Estimates for ideal, clean interfaces

Q: What does surrogate r2SCAN+rVV10 give for α-Pt2Si(100) grown on cubic PrB6(111)?
A: The work of separation (WoS) is 2.06 J/m^2.

Q: What does surrogate r2SCAN+rVV10 give for P42/mnm FeF2(001) on I41/a HfGeO4(001)?
A: The work of separation (WoS) is 1.5 J/m^2.

Q: What does surrogate r2SCAN+rVV10 give for rock-salt LaBi(100) grown on cubic Ir(111)?
A: The work of separation (WoS) is 2.69 J/m^2.

Task: estimate the surrogate r2SCAN+rVV10 result for hexagonal ZnO(10-10) grown on tetragonal BaAu2O4(100).
Answer: work of separation (WoS) 1.68 J/m^2

Q: What does surrogate r2SCAN+rVV10 give for cubic TiC(100) grown on rhombohedral KLaS2(0001) (remark: this method failed a lab check: work of separation)?
A: The work of separation (WoS) is 0.31 J/m^2.

Task: estimate the surrogate r2SCAN+rVV10 result for Pm-3m Ba3SnO(100) on Pm-3m VIr3(100).
Answer: work of separation (WoS) 2.7 J/m^2

Q: What does surrogate r2SCAN+rVV10 give for bcc V(110) grown on rhombohedral RbLuSe2(10-14) (remark: this method failed a lab check: work of separation)?
A: The work of separation (WoS) is 1.38 J/m^2.

Q: What does surrogate r2SCAN+rVV10 give for Zr(0001) on Al2O3(11−20) (corundum structure) (remark: this method failed a lab check: a work of adhesion's change between two substrates)?
A: The interfacial cleavage energy is 2.28 J/m^2.

Task: estimate the surrogate r2SCAN+rVV10 result for spinel ZnAl2S4(110) grown on cubic Ca3BiN(110).
Answer: work of separation (WoS) 1.68 J/m^2

Q: What does surrogate r2SCAN+rVV10 give for cubic Mg2Sn(110) grown on cubic BaSnO3(110)?
A: The work of separation (WoS) is 1.84 J/m^2.

Task: estimate the surrogate r2SCAN+rVV10 result for orthorhombic Nb2C(100) grown on cubic HfC(100).
Answer: work of separation (WoS) 2.55 J/m^2

Task: estimate the surrogate r2SCAN+rVV10 result for hexagonal Hf5Al3N(10-10) grown on cubic CdS(100) (remark: this method failed a lab check: work of separation).
Answer: work of separation (WoS) 2.29 J/m^2

Q: What does surrogate r2SCAN+rVV10 give for hexagonal Nb3Se4(11-20) grown on orthorhombic TlI(001) (remark: this method failed a lab check: work of separation)?
A: The work of separation (WoS) is 0.53 J/m^2.

Task: estimate the surrogate r2SCAN+rVV10 result for tetragonal Nb5Ge3(110) grown on tetragonal AlInAs2(112) [zincblende (110)] (remark: this method failed a lab check: work of separation).
Answer: work of separation (WoS) 2.17 J/m^2

Task: estimate the surrogate r2SCAN+rVV10 result for PbWO4(001) covered by Ni(111) (remark: this method failed a lab check: a work of adhesion's change between two substrates).
Answer: interfacial cleavage energy 0.96 J/m^2

Task: estimate the surrogate r2SCAN+rVV10 result for hexagonal Hf(0001) grown on orthorhombic TiGe2(010).
Answer: work of separation (WoS) 3.43 J/m^2